Estimated by a model fitted to DFT

diamond-cubic Ge (Fd-3m), Te on Ge's site next to interstitial O by ML-predicted hybrid DFT (HSE06) => binding energy of the complex for Te_{Ge} (q = +2) + Oᵢ (q = 0) ⇌ (Te_{Ge}-Oᵢ) (q = +2) (energy released on pairing) 0.11 eV
beta-Si3N4 (P63/m), Lu on Si's site next to Mg on Si's site by ML-hybrid DFT (HSE06) (remark: shallow levels aren't counted) => (+/0) donor level above the valence band 0.35 eV
2H-molybdenum disulphide, complex of As at the S position and P at the S position (AsS–PS) by ML-hybrid DFT (HSE06) => binding energy of the complex for EF at midgap (energy released on pairing) -0.2 eV
monoclinic InGaZnO₄ (IGZO) (P2/m), complex of As at the Zn position and Sn at the Zn position (AsZn–SnZn), ordered alloy phase by ML-estimated hybrid DFT (HSE06) => binding energy of the complex for As_{Zn} (q = +1) + Sn_{Zn} (q = +1) + e⁻ ⇌ (As_{Zn}-Sn_{Zn}) (q = +1) (energy released on pairing) 0.02 eV